Read every value below as a machine-learned estimate of what the stated method would give, not as a calculation or measurement. Some random noise has been added.

Entry for the Ge-on-Si substitution at the interface of Si(110) with an overlayer of PdGa5 (remark: an idealized interface): ML-estimated r2SCAN meta-GGA segregation energy (negative when the best interface site is more stable than a site inside the semiconductor) = -0.6 eV.
Density functional theory with ML-estimated r2SCAN meta-GGA puts the segregation energy per atom (most stable interface position minus a position inside the semiconductor) for one Zn atom in an interstitial position at the interface that SiGe(100) forms with ScGe (remark: an idealized interface) at -1.01 eV.
In this work, the energy of segregation (dopant at the optimal interface site minus dopant in the semiconductor) for one Te atom in place of a host Si atom placed at the TiB (relaxed from COD 9008946)-on-Si(110) interface (remark: an idealized interface) at the ML-estimated r2SCAN meta-GGA level is -1.5 eV.
Turning to substitutional Mg on the Ge site at the interface of Ge(111) with an overlayer of NiGe (remark: an idealized interface), the ML-estimated r2SCAN meta-GGA dopant segregation energy (best interface site relative to the semiconductor interior, negative if the interface is preferred) amounts to -1.9 eV.
Method: ML-estimated r2SCAN meta-GGA; property: energy of segregation (dopant at the optimal interface site minus dopant in the semiconductor); structure: Ga on a host lattice site located at the Si(100)/amorphous ScTaO4 boundary (remark: an idealized interface; a learned potential made the glass); value: -0.1 eV.
For the segregation energy (energy change on moving the dopant from inside the semiconductor to its most stable interface site) for a substitutional Sn atom where Pt (fcc) meets Ge(111) (remark: an idealized interface), the ML-estimated r2SCAN meta-GGA value is about -0.3 eV.
The segregation energy (final minus initial energy as the dopant leaves the semiconductor interior for the best interface site) obtained with ML-estimated r2SCAN meta-GGA for Al at a site normally held by Si at the interface between Zr5Pb3 and Si(100) (remark: an idealized interface) is -1.4 eV.
